Estimated by a model fitted to DFT

monoclinic Pd5B2(100) on rhombohedral MgPSe3(0001) was studied in ML-predicted r2SCAN+rVV10 (remark: this method failed a lab check: work of separation), where its work of separation equals 1.04 J/m². Within ML-predicted r2SCAN+rVV10, BeAl2O4(100) (olivine type) with a Pb(111) overlayer (remark: this method failed a lab check: a work of adhesion's change between two substrates) is found to have a work of separation of 0.84 J/m².